Calculated results with some random noise added

At the approximate HSE06 level, a missing Hf atom beside a Ti_Hf substitution in polar orthorhombic HfO2 (remark: the host may rearrange around Ti_Hf–v_Hf(0); Ti_Hf–v_Hf can rearrange into a lower defect; v_Hf(0) can rearrange into a lower defect; the host may rearrange around v_Hf(0); v_Hf can rearrange into a lower defect) shows a binding energy for all-neutral constituents of 0.28 eV.

At the approximate HSE06 level, Mg in place of one Si atom next to an extra, interstitial O atom in 4H-SiC shows a binding energy of the complex formed via Mg_Si(-1) + O_i(0) → Mg_Si–O_i(-1) of 1.38 eV.

At the approximate HSE06 level, O on N's site next to Si on Ga's site in wurtzite GaN [P63mc] shows a (+2/0) level measured from the valence band maximum of 2.74 eV.

At the approximate HSE06 level, substitutional lithium on the aluminum sublattice in α-Al2O3 [R-3c] (remark: the host may rearrange around Li_Al(+2); the host may rearrange around Li_Al(+1)) shows a +2/+1 charge-state transition energy above the VBM of 0.03 eV.